Machine-learning estimates, not calculations

Task: estimate the surrogate HSE06 result for Te on P's site next to interstitial Cr in zinc-blende InP (F-43m).
Answer: binding energy when E_F lies at the conduction band's bottom 0.13 eV

Q: What does ML-HSE06 give for the Mn_Zn-P_Zn pair in wurtzite ZnO?
A: The binding energy at E_F = the conduction band's bottom is 0.35 eV.

Task: estimate the ML-estimated HSE06 result for a nearest-neighbor pair of interstitial F and a Hf_Be substitution in wurtzite BeO.
Answer: energy released by the reaction Hf_Be(+2) + F_i(-1) → Hf_Be–F_i(+1) 2.33 eV

Task: estimate the ML-predicted HSE06 result for a nearest-neighbor pair of an extra, interstitial Na atom and La substituting for Hf in m-HfO2.
Answer: energy lowering upon pairing, La_Hf(-1) + Na_i(+1) → La_Hf–Na_i(0) 0.37 eV

Q: What does ML-predicted HSE06 give for substitutional Ag on the Si sublattice paired with interstitial Si in diamond cubic Si (Fd-3m)?
A: The charge-neutral pair binding energy is 3.09 eV.

Task: estimate the estimated HSE06 result for the 1NN complex of the Hf_Si substitutional defect with a single Mn interstitial in β-Si3N4.
Answer: binding energy with pair and constituents neutral 0.62 eV

Q: What does estimated HSE06 give for substitutional P on the C site with one Cr atom in an interstitial position as its nearest neighbour in 4H-SiC (P63mc)?
A: The binding energy evaluated at the conduction band's bottom is 0.68 eV.

Q: What does ML-HSE06 give for the first-neighbour pair formed by an interstitial Be atom and the Be interstitial in wurtzite GaN (P63mc)?
A: The association energy for Be_i(+2) + Be_i(+2) + 3 e⁻ → Be_i–Be_i(+1) is -0.05 eV.

Q: What does surrogate HSE06 give for the B_In substitutional defect adjacent to the Cu interstitial in bixbyite In2O3?
A: The binding energy (positive if they attract) (Fermi level at the conduction band's bottom) is 0.98 eV.

Q: What does estimated HSE06 give for substitutional F on the Se site and In occupying one W site on neighbouring sites in 2H-WSe2?
A: The binding energy, neutral complex from neutral partners is 1.97 eV.

Task: estimate the estimated HSE06 result for a single Ti atom replacing Zr next to the Al-on-Si substitution in zircon, ZrSiO4.
Answer: reaction energy gain for Al_Si(+1) + Ti_Zr(0) → Al_Si–Ti_Zr(+1) 0.37 eV

Q: What does estimated HSE06 give for F on O's site next to a vacancy of Mg in rock-salt MgO?
A: The complex binding energy for total charge +1 is 0.62 eV.

Task: estimate the ML-HSE result for the complex formed by a vanadium interstitial and a N interstitial in IGZO (No. 10) (modeled as an ordered alloy).
Answer: binding energy for Nᵢ (q = 0) + vanadiumᵢ (q = +2) ⇌ (Nᵢ–vanadiumᵢ) (q = +2) (isolated defects minus complex) 1.76 eV

Task: estimate the surrogate HSE06 result for Ba occupying one Hf site paired with Y on the Zr sublattice at nearest-neighbour distance in HfZrO4 (Pc) (an ordered alloy).
Answer: binding energy at E_F = the host's own trapped hole's level 0.45 eV

Q: What does ML-HSE06 give for a N atom occupying an O site paired with a Cl atom at an interstitial site in cubic Sc2O3 (Ia-3)?
A: The binding energy (positive if they attract) (N_O(+3) + Cl_i(+1) → N_O–Cl_i(+4)) is 0.5 eV.

Q: What does ML-estimated HSE06 give for Mg on Cu's site next to Sr on Cu's site in Cu2O (Pn-3m)?
A: The pair binding energy (Mg_Cu(+1) + Sr_Cu(+1) → Mg_Cu–Sr_Cu(+2)) is -0.09 eV.

Task: estimate the ML-predicted HSE06 result for P at a site normally held by La with the O vacancy as its nearest neighbour in hexagonal La2O3.
Answer: binding energy associated with P_La(-2) + v_O(+1) → P_La–v_O(-1) 1.1 eV

Task: estimate the ML-estimated HSE06 result for Al on Ge's site next to interstitial Cu in SiGe, ordered as zinc blende (the real alloy is random).
Answer: neutral complex dissociation energy 1.63 eV

Task: estimate the surrogate HSE06 result for B occupying one C site and one Co atom in an interstitial position on neighbouring sites in diamond (C).
Answer: energy gain upon B_C(-1) + Co_i(0) → B_C–Co_i(-1) 0.29 eV

Task: estimate the surrogate HSE06 result for the C_O-La_Ti pair in rutile TiO2.
Answer: binding energy (positive if they attract) (C_O(-2) + La_Ti(-1) → C_O–La_Ti(-3)) -0.57 eV

Q: What does surrogate HSE06 give for an interstitial Co atom directly beside a single Ca atom replacing Al in zinc-blende AlAs (F-43m)?
A: The binding energy (positive if they attract) (Ca_Al(-1) + Co_i(+1) → Ca_Al–Co_i(0)) is 0.62 eV.

Task: estimate the ML-predicted HSE result for C on S's site next to interstitial vanadium (V, which isn't a vacancy) in 2H-MoS2 (P63/mmc).
Answer: binding energy of the complex (positive means attraction) for C_S^- + vanadium_i^+ ⇌ (C_S–vanadium_i)^0 2.22 eV

Q: What does estimated HSE06 give for an extra, interstitial O atom beside Mg in place of one Zr atom in m-ZrO2?
A: The binding energy of the neutral pair is 1.25 eV.

Q: What does surrogate HSE06 give for Mn on the Al site beside Mg substituting for Al in wurtzite AlN (P63mc)?
A: The complex binding energy for total charge -1 is 0.16 eV.

Q: What does ML-HSE06 give for the H interstitial immediately neighbouring the Ti_Ca substitutional defect in alpha-CaF2?
A: The pair binding energy at total charge +2 is -0.07 eV.

Task: estimate the estimated HSE06 result for a complex of tantalum substituting for aluminum and interstitial beryllium in theta-Al2O3.
Answer: binding energy (positive if they attract) (Ta_Al(+2) + Be_i(+2) → Ta_Al–Be_i(+4)) -1.68 eV

Q: What does ML-estimated HSE06 give for the first-neighbour pair formed by the Ag_Ge substitutional defect and an interstitial Li atom in quartz-type GeO2?
A: The complex binding energy for total charge +2 is -0.05 eV.

Task: estimate the surrogate HSE06 result for the Nb-on-Si substitution and one In atom in place of a host Hf atom on neighbouring sites in hafnon, HfSiO4.
Answer: binding energy of the 0 complex 0.54 eV

Task: estimate the ML-predicted HSE06 result for a single O atom replacing Ge with the As-on-Ge substitution as its nearest neighbour in diamond-cubic Ge (Fd-3m).
Answer: energy released by the reaction As_Ge(+1) + O_Ge(-2) → As_Ge–O_Ge(-1) 1.42 eV

Task: estimate the estimated HSE06 result for Li at an interstitial site paired with interstitial H at nearest-neighbour distance in zinc-blende GaP (F-43m).
Answer: pair binding energy for a Fermi level at the valence band's top -0.26 eV

Q: What does ML-predicted HSE06 give for a single Lu atom replacing W next to Ti occupying one W site in 2H-WS2 (P63/mmc)?
A: The defect-pair binding energy for Lu_W(-1) + Ti_W(-1) → Lu_W–Ti_W(-2) is -0.39 eV.

Q: What does ML-estimated HSE06 give for the Ge_Si-Li_i complex in α-quartz SiO2 (P3221)?
A: The equilibrium binding energy at the valence band's top is 0.02 eV.